Calculated results with some random noise added

diamond cubic Si (Fd-3m), Al on the Si sublattice as a nearest neighbour of substitutional N on the Si site
functional: approximate HSE06
binding energy (positive if they attract) (between neutral defects): 2.13 eV

baddeleyite-type HfO2, nearest-neighbour pair of S substituting for O and a single N interstitial
functional: approximate HSE06
remark: S_O–N_i(+8) may not be converged; S_O–N_i can rearrange into a lower defect; the host may rearrange around S_O(+6); S_O(+6) may not be converged; N_i can rearrange into a lower defect; a level of S_O–N_i may be missing
energy lowering upon pairing, S_O(+6) + N_i(+2) → S_O–N_i(+8): -1.96 eV